Surrogate-model predictions

ML-estimated r2SCAN+rVV10 predicts that PdGe (011) (Pnma) covered by Nb2GaC (0001) (P63/mmc) has a work of separation of 3.5 J/m². ML-estimated r2SCAN+rVV10 predicts that RuP2 (010) (Pnnm) covered by TiN (100) (Fm-3m) (remark: this method failed a lab check: work of separation) has a work of separation of 1.6 J/m². ML-estimated r2SCAN+rVV10 gives RbLaO2 (0001) (R-3m) covered by Bi2Se3 (0001) (R-3m) a work of separation of 0.3 J/m². ML-estimated r2SCAN+rVV10 predicts that V3Sb (110) (Pm-3n) covered by Nb5Se4 (100) (I4/m) has a work of separation of 3.2 J/m². ML-estimated r2SCAN+rVV10 predicts that Ti(0001) on BaSO4(100) (baryte structure) (remark: this method failed a lab check: a work of adhesion's change between two substrates) has a work of separation of 1.1 J/m². ML-estimated r2SCAN+rVV10 predicts that InSiTe3 (0001) (P-31m) covered by LiI (111) (Fm-3m) has a work of separation of 0.3 J/m². ML-estimated r2SCAN+rVV10 predicts that WO3 (001) (P4/nmm) covered by RuAl (100) (Pm-3m) (remark: this method failed a lab check: work of separation) has a work of separation of 1.6 J/m². ML-estimated r2SCAN+rVV10 gives ZrTe3 (001) (P21/m) covered by LaMg3 (100) (Fm-3m) a work of separation of 1.6 J/m². ML-estimated r2SCAN+rVV10 gives HfSi2 (001) (Cmcm) covered by YMg (100) (Pm-3m) a work of separation of 2.8 J/m². ML-estimated r2SCAN+rVV10 gives P63/mmc Re(0001) on I4/mcm W5Si3(110) a work of separation of 5.5 J/m². ML-estimated r2SCAN+rVV10 predicts that Nb2B3 (010) (Cmcm) covered by Bi (0001) (R-3m) has a work of separation of 1.6 J/m². ML-estimated r2SCAN+rVV10 predicts that SrHg (110) (Pm-3m) covered by VP (10-10) (P63/mmc) has a work of separation of 1.6 J/m². ML-estimated r2SCAN+rVV10 predicts that HgF2 (111) (Fm-3m) covered by BiO2 (111) (C2/c) has a work of separation of 1.3 J/m². ML-estimated r2SCAN+rVV10 gives Nb5Si3 (110) (I4/mcm) covered by Ir (110) (Fm-3m) a work of separation of 5.7 J/m². ML-estimated r2SCAN+rVV10 gives Pm-3m TiIr3(110) on Pm-3m YMg(110) a work of separation of 4.7 J/m². ML-estimated r2SCAN+rVV10 gives P-6m2 MoP(10-11) on P21/m HfS3(001) (remark: this method failed a lab check: work of separation) a work of separation of 1.2 J/m². ML-estimated r2SCAN+rVV10 gives Ta2C (10-10) (P-3m1) covered by YGe (010) (Cmcm) a work of separation of 3.7 J/m². ML-estimated r2SCAN+rVV10 gives BaMg2Bi2 (0001) (P-3m1) covered by Al (100) (Fm-3m) (remark: this method failed a lab check: work of separation) a work of separation of 0.9 J/m². ML-estimated r2SCAN+rVV10 gives ScRh3 (100) (Pm-3m) covered by LaSn3 (100) (Pm-3m) a work of separation of 3.7 J/m². ML-estimated r2SCAN+rVV10 gives Im-3m Mo(100) on I4/mmm Y2BiO2(103) a work of separation of 2.6 J/m². ML-estimated r2SCAN+rVV10 gives Ge (100) (Fd-3m) covered by Ti6Ge5 (010) (Ibam) (remark: this method failed a lab check: work of separation) a work of separation of 2.1 J/m². ML-estimated r2SCAN+rVV10 gives Ca (001) bonded to baddeleyite-structured ZrO2 (001) (remark: this method failed a lab check: a work of adhesion's change between two substrates) a work of separation of 1.7 J/m². ML-estimated r2SCAN+rVV10 gives ZnTe (110) (F-43m) covered by CuAlS2 (110) (I-42d) a work of separation of 0.3 J/m². ML-estimated r2SCAN+rVV10 predicts that P63/mcm Zr5Al3C(10-10) on Cmcm YGe(001) has a work of separation of 2.1 J/m². ML-estimated r2SCAN+rVV10 predicts that CaTiO3 (010) (Pnma) covered by WS2 (0001) (P63/mmc) has a work of separation of 0.4 J/m². ML-estimated r2SCAN+rVV10 gives Sr3Sn2O7 (100) (Cmcm) covered by CdGeAs2 (100) (I-42d) a work of separation of 0.6 J/m². ML-estimated r2SCAN+rVV10 gives LaGaO3 (100) (Pnma) covered by Ta2B (101) (I4/mcm) (remark: this method failed a lab check: work of separation) a work of separation of 3 J/m². ML-estimated r2SCAN+rVV10 predicts that TiO2 (100) (P42/mnm) covered by La4O4Se3 (100) (Amm2) has a work of separation of 0.4 J/m². ML-estimated r2SCAN+rVV10 gives Cu3Sn (100) (Pmmn) covered by HoRh (110) (Pm-3m) a work of separation of 2.6 J/m². ML-estimated r2SCAN+rVV10 predicts that BaAl2O4 (0001) (P6322) covered by AgI (110) (F-43m) has a work of separation of 0.5 J/m². ML-estimated r2SCAN+rVV10 gives Hf (10-11) (P63/mmc) covered by ZrRh3 (110) (Pm-3m) a work of separation of 5.6 J/m². ML-estimated r2SCAN+rVV10 predicts that ZrW2 (110) (Fd-3m) covered by VNi3 (101) (I4/mmm) has a work of separation of 5.8 J/m².